Calculated results with some random noise added

[approximate HSE06] polar orthorhombic HfO2 [Pca21], Si_Hf-Ta_Hf complex (remark: some electrons of Si_Hf–Ta_Hf(-7) may be the host's own; Si_Hf–Ta_Hf(-7) may not be converged; some electrons of Ta_Hf(-5) may be the host's own; Ta_Hf(-5) may not be converged): binding energy of the complex formed via Si_Hf(-2) + Ta_Hf(-5) → Si_Hf–Ta_Hf(-7) = -0.7 eV